# Neural-network predictions for materials that may not exist (not calculations)

| compound | symmetry | case | method | adsorption energy of CO by HSE06+D4 [eV] |
|---|---|---|---|---|
| orthorhombic MgRhTl | Cmcm, no. 63 | (110) face | an ML model of the study of adsorption in HSE06+D4 (starting from r²SCAN's structures) | -1.86 |